Rough figures, taken from calculations and perturbed at random.

For monolayer SnSb$_{2}$Te$_{4}$ stacked on monolayer SnSe$_{2}$ (remark: unreliable, as it has next to no gap), we find the approximate r2SCAN+rVV10 with HSE06 band edges CBO (SnSb$_{2}$Te$_{4}$ − SnSe$_{2}$) to be 1.0 eV.
We consider monolayer Mo$_{0.75}$W$_{0.25}$S$_{2}$ stacked on monolayer MoSi$_{2}$N$_{4}$, for which the approximate r2SCAN+rVV10 with HSE06 band edges CBO (Mo$_{0.75}$W$_{0.25}$S$_{2}$ − MoSi$_{2}$N$_{4}$) is -0.34 eV.
For a system consisting of In2Se3-oct on GeH (remark: unreliable, as it has next to no gap), the approximate r2SCAN+rVV10 with HSE06 band edges CBO (In$_{2}$Se$_{3}$-oct − GeH) is about -2.1 eV.
The short answer is that the approximate r2SCAN+rVV10 with HSE06 band edges CBO (BN − PdSe$_{2}$) for monolayer BN stacked on monolayer PdSe$_{2}$ is 2.75 eV.
Within approximate r2SCAN+rVV10 with HSE06 band edges, the CBO (BN − phosphorene) for BN on phosphorene comes to 3.1 eV.
Q: What is the approximate r2SCAN+rVV10 with HSE06 band edges CBO (MoSeTe − BiClTe) for monolayer MoSeTe stacked on monolayer BiClTe? A: 1.42 eV.
For a system consisting of monolayer CF stacked on monolayer GaSe, the approximate r2SCAN+rVV10 with HSE06 band edges CBO (CF − GaSe) is -1.23 eV.
When monolayer WTe$_{2}$ stacked on monolayer WSeTe is treated with approximate r2SCAN+rVV10 with HSE06 band edges, the CBO (WTe$_{2}$ − WSeTe) is about -0.18 eV.
The approximate r2SCAN+rVV10 with HSE06 band edges functional places the CBO (MoTeS − WTeSe) for monolayer MoTeS stacked on monolayer WTeSe at about -0.87 eV.
Density functional theory with approximate r2SCAN+rVV10 with HSE06 band edges puts the CBO (LaOBr − BiI$_{3}$) for monolayer LaOBr stacked on monolayer BiI$_{3}$ at 2.44 eV.
The approximate r2SCAN+rVV10 with HSE06 band edges result for the CBO (PtSSe − PtTeSe) of PtSSe on PtTeSe is 0.50 eV.
As for monolayer GaS stacked on monolayer GeSe, the CBO (GaS − GeSe) with approximate r2SCAN+rVV10 with HSE06 band edges comes out at -0.3 eV.
Property: CBO (Mo$_{0.5}$W$_{0.5}$Te$_{2}$ − HfS$_{2}$); system: Mo0.5W0.5Te2 on HfS2 (remark: unreliable, as it has next to no gap); approximate r2SCAN+rVV10 with HSE06 band edges value: 1.1 eV.
As for monolayer PtSe$_{2}$ stacked on monolayer HfS$_{2}$, the CBO (PtSe$_{2}$ − HfS$_{2}$) with approximate r2SCAN+rVV10 with HSE06 band edges comes out at 1.01 eV.
Evaluating the CBO (SnSe$_{2}$ − Mo$_{0.25}$W$_{0.75}$S$_{2}$) for monolayer SnSe$_{2}$ stacked on monolayer Mo$_{0.25}$W$_{0.75}$S$_{2}$ with approximate r2SCAN+rVV10 with HSE06 band edges gives -1.12 eV.
For LaOCl on Mo0.25W0.75Te2, we find the approximate r2SCAN+rVV10 with HSE06 band edges CBO (LaOCl − Mo$_{0.25}$W$_{0.75}$Te$_{2}$) to be 1.19 eV.
